Estimated by a model fitted to DFT

Q: What does estimated r2SCAN+rVV10 give for TaB(010) grown on ScAs(100)?
A: The interface separation energy is 2.88 J/m2.

Task: estimate the estimated r2SCAN+rVV10 result for NbO(110) grown on PrScO3(001) (remark: this method failed a lab check: work of separation).
Answer: interface separation energy 2.22 J/m2